1. P63mc GaN(10-10) on Ia-3 La2O3(110): ML-r2SCAN+rVV10 (remark: this method failed a lab check) work of separation W_sep 1.57 J m-2
2. orthorhombic ordered Sc7Hf0.5Zr0.5(001) (Amm2): ML-r²SCAN work function φ 3.42 eV
3. monoclinic ordered Cs0.8Na0.2TaO3 (Pm): ML-r2SCANh (remark: without LO-TO splitting) highest phonon wavenumber at q = 0 (without LO–TO splitting) 901 1/cm
4. orthorhombic Ag3Bi (Pmmn): ML-r²SCAN (remark: without LO-TO splitting) highest phonon wavenumber at q = 0 (without LO–TO splitting) 132 1/cm
5. Ti2CTe2 (R-3m): ML-r2SCAN+rVV10 unscreened plasma frequency 3.13 eV
6. monoclinic SrYScS4(132) (P2/m), from the bulk band edges: ML-r2SCAN+rVV10 ionization potential (IP) 5.33 eV
7. amorphous As39Se61: ML-r2SCAN+D3 (remark: a learned potential made the glass) per-atom formation energy -0.02 eV per atom
8. monoclinic Ba2La2S5 (P21/c): ML-r2SCAN+U and HSE06 static dielectric constant κ 17.1